Estimates, from a fitted model

Property summary for NaAs13 [Fm-3c]: ML-estimated average atomic volume, 24.5 Å³.
Property summary for Ag1 Al2 Fe7: ML-estimated average atomic volume, 13.20 Å³.
Property summary for Co2 Dy2 Ge1 Se7: ML-estimated average atomic volume, 22.5 Å³.
Property summary for Sr3As6N8O6: ML-estimated average atomic volume, 14.89 Å³.
Property summary for Cu2PClO4: ML-estimated average atomic volume, 12.99 Å³.
Property summary for F5 H2 N1 Se1: ML-estimated average atomic volume, 11.91 Å³.
Property summary for Na1 Ni1 O6 Pr1 W1: ML-estimated average atomic volume, 11.64 Å³.
Property summary for PAuC2O2F6: ML-estimated average atomic volume, 15.55 Å³.